Zn2TiO4 in Fd-3m, Zn–Ti antisite pair, charge: 0 / ML-r2SCAN+U / swap energy ΔE_swap for two nearby atoms: 1.50 eV
Ba2MnGaO5 in Ima2, Ga–Mn antisite pair, charge: 0 / ML-r2SCAN+U / swap energy ΔE_swap for two nearby atoms: 0.96 eV
Y8C3N4 in R-3m, C and N on each other's sites, charge: 0 / ML-r²SCAN / swap energy ΔE_swap for two nearby atoms: -0.25 eV
CaWO4 in C2/m, W–Ca antisite pair, charge: 0 / ML-r2SCAN+U / swap energy ΔE_swap for two nearby atoms: 5.05 eV
Fe6Ru5 in C2/m, Fe–Ru antisite pair, charge: 0 / ML-r²SCAN / swap energy ΔE_swap for two nearby atoms: -0.19 eV
C10H12Br2CuN4O2 in P-1, N and O on each other's sites, charge: 0 / ML-r2SCAN+rVV10 / swap energy ΔE_swap for two nearby atoms: 2.57 eV
SrMo6Te8 in R-3, Te–Sr antisite pair, charge: 0 / ML-r2SCAN+rVV10 / swap energy ΔE_swap for two nearby atoms: 3.26 eV
Ni3Ga2Sn in P-6m2, Ga–Sn antisite pair, charge: 0 / ML-r²SCAN / swap energy ΔE_swap for two nearby atoms: 0.34 eV
SrAuP3 in I4mm, Au–P antisite pair, charge: 0 / ML-r²SCAN / swap energy ΔE_swap for two nearby atoms: 1.01 eV
Ag2CaUF8 in I-4m2, Ca–Ag antisite pair, charge: 0 / ML-r2SCAN+U / swap energy ΔE_swap for two nearby atoms: 0.14 eV
Cd2SnTiP4 in I-4, Ti–Sn antisite pair, charge: 0 / ML-r²SCAN / swap energy ΔE_swap for two nearby atoms: 1.18 eV
Ga4Ta2O11 in P-1, Ga–Ta antisite pair, charge: 0 / ML-r²SCAN / swap energy ΔE_swap for two nearby atoms: 1.25 eV
YOsAl2 in Cmcm, Y–Al antisite pair, charge: 0 / ML-r²SCAN / swap energy ΔE_swap for two nearby atoms: 2.01 eV
SrMg2N2 in P-3m1, Sr–Mg antisite pair, charge: 0 / ML-r²SCAN / swap energy ΔE_swap for two nearby atoms: 2.88 eV
InSeBr in P4/nmm, Br and Se on each other's sites, charge: 0 / ML-r²SCAN / swap energy ΔE_swap for two nearby atoms: 0.89 eV
AsPSe3 in C222, As–P antisite pair, charge: 0 / ML-r²SCAN / swap energy ΔE_swap for two nearby atoms: 0.38 eV
NaZn2GaSe4 in I-4, Na–Ga antisite pair, charge: 0 / ML-r²SCAN / swap energy ΔE_swap for two nearby atoms: 1.79 eV
MnCoSi4 in Cmce, Si–Co antisite pair, charge: 0 / ML-r²SCAN / swap energy ΔE_swap for two nearby atoms: 3.08 eV
Zr4NiAs in P4/mcc, Ni–Zr antisite pair, charge: 0 / ML-r²SCAN / swap energy ΔE_swap for two nearby atoms: 2.45 eV
Mn3Ni3Sn2Te11 in Pmma, Ni–Mn antisite pair, charge: 0 / ML-r²SCAN / swap energy ΔE_swap for two nearby atoms: 0.29 eV
RhAl in Pm-3m, Al–Rh antisite pair, charge: 0 / ML-r²SCAN / swap energy ΔE_swap for two nearby atoms: 4.29 eV
LiHf2Al3 in P4_2/mmc, Hf–Al antisite pair, charge: 0 / ML-r²SCAN / swap energy ΔE_swap for two nearby atoms: 1.68 eV
Ni3CoO6 in P-1, Co–Ni antisite pair, charge: 0 / ML-r²SCAN / swap energy ΔE_swap for two nearby atoms: 0.12 eV
InGaSb2 in I-42d, Ga and In on each other's sites, charge: 0 / ML-r2SCAN+rVV10 / swap energy ΔE_swap for two nearby atoms: 0.04 eV